Estimated by a model fitted to DFT

crystal  space group  system  theory  migration barrier [eV]
bulk 2H-tungsten(IV) selenide  No. 194  interstitial arsenic (As_{i}) diffusion, charge state 0  ML-predicted DFT-r2SCAN  0.9